| formula | space group | method | bulk modulus [GPa] |
|---|---|---|---|
| CaYAgSe2S | Cmcm | ML-r2SCAN | 53 |
| Li(VO)2(PO4)2 | P21/c | ML-r2SCAN+U | 76 |
| Bi1 Cu1 In1 Rh2 | P4/mmm | ML-r2SCAN | 135 |
| Mg1 S8 Ti4 | C2/m | ML-r2SCAN | 47 |
| Mg5 Mn4 Rh1 | P4/mmm | ML-r2SCAN | 59 |
| Cr3 Mg1 Mn1 S8 | R3m | ML-r2SCAN | 69 |
| benitoite-type BaZrSi₃O₉ | - | ML-r2SCAN | 110 |
| Ca1 La3 Sr1 Zn3 | Fmmm | ML-r2SCAN | 32 |
| Al1 Pt3 Sr2 | R3̄m | ML-r2SCAN | 106 |
| Fe2 Mg2 O1 Te3 | P4̄m2 | ML-r2SCAN | 53 |
| Sr6ZrTiFe4O16 | P-3m1 | ML-r2SCAN+U | 148 |
| Ca9 H2 Pd15 Si12 | Immm | ML-r2SCAN | 101 |
| Ag1 Au2 Ge1 Se4 | I4̄2m | ML-r2SCAN+rVV10 | 63 |
| Cr1 Ir2 O12 Rh1 Sr4 | C2/m | ML-r2SCAN | 180 |
| Tl3Ba4(CO3)3F5 | P63mc | ML-r2SCAN | 45 |
| Bi4 Ca2 Mg1 | P4̄m2 | ML-r2SCAN+rVV10 | 37 |